Estimates, from a fitted model

# ML-estimated Debye temperature θ_D [K]; ML-estimated bulk modulus [GPa]; ML-estimated thermal conductivity λ [W/(m K)]; ML-estimated average atomic volume [Å³/atom]
Ho4InSi = 238 66 1.35 25.9
Tb0.95La0.05Br0.68Si3.13 = 358 67 10.9 20.6
HfNbLa = 169 66 9.5 25.5
ErSnCl [Pnma, orthorhombic] = 224 56 12.4 25.3
Y6FeCo2 = 223 53 1.39 24.1
SrSn0.15Mg0.85Ge [P-6m2, hexagonal] = 298 44.5 1.43 26.6
YRh3Ge2 = 405 168 22.6 16.36
Ce2MnPt2 = 174 93 6.5 22.1